These calculated values have been blurred a little, so none is exact

Q: What does approximate HSE06 give for P at a site normally held by Ge in the first coordination shell of the F_i defect in diamond-cubic Ge?
A: The binding energy for E_F pinned at mid-gap is 0.52 eV.

Task: estimate the approximate HSE06 result for N occupying one O site adjacent to a single Ti atom replacing Hf in HfO2 [Pca21].
Answer: binding energy (attraction positive) for N_O(-1) + Ti_Hf(-2) + 2 e⁻ → N_O–Ti_Hf(-5) -0.65 eV

Q: What does approximate HSE06 give for a missing aluminum atom beside silicon in place of one aluminum atom in alpha-Al2O3 [R-3c] (remark: Si_Al–v_Al(+2) can rearrange into a lower defect; the host may rearrange around Si_Al–v_Al(+2); Si_Al–v_Al can rearrange into a lower defect)?
A: The transition level for +2/+1 relative to the VBM is 0.44 eV.

Task: estimate the approximate HSE06 result for a nearest-neighbor pair of Sn replacing a Ga atom and F in place of one N atom in wurtzite GaN [P63mc].
Answer: position of the +3/+1 level above the VBM 1.47 eV

Task: estimate the approximate HSE06 result for carbon in place of one nitrogen atom in orthorhombic Si2N2O.
Answer: 0/-1 thermodynamic level below the CBM 4.2 eV

Q: What does approximate HSE06 give for Li on the Zn site paired with Mg on the Zn site in crystalline InGaZnO4, with Ga and Zn ordered in rows?
A: The fixed-charge binding energy for Li_Zn(-1) + Mg_Zn(0) → Li_Zn–Mg_Zn(-1) is 0.14 eV.

Task: estimate the approximate HSE06 result for a complex of one Zr atom in place of a host Y atom and one Si atom in place of a host Y atom at nearest-neighbour separation in bixbyite Y2O3.
Answer: thermodynamic +2/0 level above the valence band 4.73 eV

Q: What does approximate hybrid DFT (HSE06) give for vanadium at the Si position paired with an interstitial F atom in 4H-SiC?
A: The (+/0) charge transition level above the VBM is 1.18 eV.

Task: estimate the approximate HSE06 result for Fe interstitial, q = +1 in La2O3 [P-3m1] (hexagonal, unpaired electrons: 3).
Answer: diffusion barrier (within the (0 0 1) plane) 0.28 eV

Task: estimate the approximate HSE06 result for diffusing Br interstitials [-1] in HfSiO4 (zircon-type) (remark: In r2SCAN a form with the displaced host atom further from the guest, or the host further rearranged, lies up to 1.1 eV below the lowest compact form).
Answer: migration barrier (along [0 0 1]) 0.49 eV

Q: What does approximate HSE06 give for Na at a site normally held by Mg paired with one H atom in an interstitial position at nearest-neighbour distance in MgO [Fm-3m]?
A: The binding energy (positive if they attract) (Na_Mg(-1) + H_i(+1) → Na_Mg–H_i(0)) is 0.54 eV.

Q: What does approximate HSE06 give for a nearest-neighbor pair of a H atom at an interstitial site and a H interstitial in 2H-WSe2?
A: The ε(+2/0) − E_V is 0.32 eV.